Properties predicted by machine learning for materials that may not exist (not first-principles results):

[ML-r2SCAN+U] BaFe4Cu2F19 (space group P63mc), at 300 K: heat-capacity-weighted anharmonic phonon linewidth as a percentage of frequency = 3.36
[ML-r2SCAN+rVV10] Ca4As2Se (space group Fd-3m), at a temperature of 300 K: median mean free path Λ of thermal energy carriers = 35.8 nm
[ML-r2SCAN+U and HSE06] CaY2O(ScO3)2 (space group R32): infrared intensity sum = 10849 km/mol
[ML-r2SCAN+rVV10 with HSE06 band edges] zinc-blende ZnTe(110)/cubic GaP(100) heterojunction: conduction band discontinuity ΔEc (positive if higher in ZnTe) = 0.09 eV
[ML-r2SCAN meta-GGA] Ag3AuPd2 (space group Cmmm): reflectivity (650 nm) = 62.7 %
[ML-r2SCAN meta-GGA] MnNiRhGe (space group Cc) (remark: probably metallic, and in good metals electrons carry most of the heat): minimum lattice thermal conductivity κ_min = 1.00 W/m-K
[ML-r2SCAN meta-GGA] AlIn3Ru3C3 (space group P1): mean sound speed = 3.20 km s⁻¹
[ML-r2SCAN meta-GGA] Pd8Si2Se (space group C2/m): reflectivity (633 nm) = 54.4 %